Estimates, from a fitted model

Columns: ML-estimated energy gap [electron volts]; ML-estimated mean atomic volume [Å³ per atom]; ML-estimated heat of formation [eV/atom]
BeSe0.58O0.42 is 3.98 12.6 -1.70
ZrSeO is 2.30 16.8 -2.68
EuCu2Si0.4Ge0.6S4 is 2.27 20 -1.04
AgF4H4NRb is 4.27 12.1 -1.47
F-43m Al0.97B0.03N is 5.53 10.3 -1.60
Ag2TiS3 is 1.13 19.5 -0.75
HgSrSiS4 is 3.23 24 -1.16
ZnEuBaSb2 is 0.46 32 -1.00
EuZn3P1.5Sb1.5 is 0.61 23 -0.59
MoBi2Br2O11 is 3.10 15.0 -0.75
P4/mmm K2PdBr2.5Cl1.5 is 1.71 32 -1.49
MnSe0.99S0.01 is 3.16 24 -0.83
Nd2BP3Se1.2S10.8 is 2.79 23 -0.99
PbSbO2Br0.3N0.7 is 2.39 18.4 -0.97
Ba2SmInTe2Se3 is 1.85 32 -1.71
Ba0.3Sr0.7Zr4P6O24 is 5.72 14.5 -3.10